Surrogate-model predictions

formula; space group; system; functional; result
4H-SiC; -; Be_i-Fe_i complex; surrogate HSE06; defect-pair binding energy for Be_i(+2) + Fe_i(+1) → Be_i–Fe_i(+3) -0.69 eV
c-In2O3; -; carbon at an oxygen site paired with a Cl_i interstitial; ML-HSE06; binding energy at E_F = mid-gap -1 eV
wurtzite ZnO; -; complex of aluminum at a zinc site and nitrogen at an oxygen site; estimated HSE06; binding energy for all-neutral constituents 1.99 eV
monoclinic HfO2; -; O vacancy directly beside the As-on-O substitution; ML-predicted HSE06; fixed-charge binding energy for As_O(+5) + v_O(+2) → As_O–v_O(+7) -1.22 eV
HfZrO4; Pc; one Cu atom in an interstitial position paired with Ca on the Zr sublattice at nearest-neighbour distance, an ordered alloy; ML-HSE06; association energy for Ca_Zr(-2) + Cu_i(-1) → Ca_Zr–Cu_i(-3) 0.17 eV
alpha-SnO; P4/nmm; Ba on Sn's site next to Sc on Sn's site; estimated HSE06; energy lowering upon pairing, Ba_Sn(0) + Sc_Sn(+1) → Ba_Sn–Sc_Sn(+1) 0.16 eV
zinc-blende GaAs; -; K_i interstitial beside a S_As substitution; surrogate HSE06; neutral complex dissociation energy 0.06 eV
wurtzite AlN; -; cadmium substituting for aluminum paired with the nitrogen vacancy; estimated HSE06; binding energy (positive if they attract) (Fermi level at the conduction band's bottom) 0.64 eV
A-La2O3; -; Te at a site normally held by O paired with an extra H atom between lattice sites at nearest-neighbour distance; ML-estimated HSE06; complex binding energy for total charge -1 0.42 eV
α-quartz SiO2; -; Sn_Si-Sn_Si pair; surrogate HSE06; binding energy (positive if they attract) (between neutral defects) -0.15 eV
CuAu-type InGaAs2; -; Lu on the Ga sublattice immediately neighbouring substitutional Sr on the In site, an ordered alloy; ML-HSE06; binding energy (positive if they attract) (Fermi level at mid-gap) -0.12 eV
wurtzite GaN; P63mc; In on Ga's site next to Y on Ga's site; ML-estimated HSE06; binding energy when E_F lies at the valence band's top -0.05 eV
corundum (Al2O3); -; magnesium replacing an aluminum atom next to a Mn_i interstitial; estimated HSE06; complex binding energy for total charge +2 1.71 eV
monoclinic ZrO2; P21/c; 1NN complex of F occupying one O site with the C-on-Zr substitution; surrogate HSE06; binding energy of the complex formed via C_Zr(+2) + F_O(+1) → C_Zr–F_O(+3) 0.4 eV
wurtzite BeO; -; N on the O sublattice directly beside Li occupying one Be site; surrogate HSE06; binding energy (attraction positive) for Li_Be(-1) + N_O(+1) → Li_Be–N_O(0) 1.31 eV
β-Ga2O3; -; Re occupying one Ga site in the first coordination shell of W on the Ga sublattice; ML-estimated HSE06; binding energy of the complex formed via Re_Ga(+2) + W_Ga(+2) → Re_Ga–W_Ga(+4) -1.4 eV